Machine-learning estimates, not calculations

{"formula": "Nb6C5 (110) on top of InP (110)", "xc": "ML-r²SCAN+rVV10", "remark": "this method failed a lab check: work of separation", "separation work [J/m2]": 1.96}
{"formula": "Pt3Ge2 (001) on top of Y4C5 (010)", "xc": "ML-r²SCAN+rVV10", "separation work [J/m2]": 2.26}
{"formula": "AuSn (0001) on top of Ta2C (0001)", "xc": "ML-r²SCAN+rVV10", "separation work [J/m2]": 3.48}
{"formula": "Pb (100) on top of Sc2Te3 (001)", "xc": "ML-r²SCAN+rVV10", "remark": "this method failed a lab check: work of separation", "separation work [J/m2]": 0.52}
{"formula": "tetragonal PbTiO3 (100) on top of VFeSb (110)", "xc": "ML-r²SCAN+rVV10", "separation work [J/m2]": 1.62}
{"formula": "Y (0001)/HfN (001)", "xc": "ML-r²SCAN+rVV10", "remark": "this method has passed no lab check, and failed one on pairs that react", "ideal work of separation (W_sep) [J/m2]": 2.56}
{"formula": "TiSb2 (101) on top of Mg3Sb2 (10-11)", "xc": "ML-r²SCAN+rVV10", "remark": "this method failed a lab check: work of separation", "separation work [J/m2]": 0.85}
{"formula": "Fm-3m HfN(100) on R-3m BaGeF6(10-10)", "xc": "ML-r²SCAN+rVV10", "remark": "this method failed a lab check: work of separation", "separation work [J/m2]": 1.45}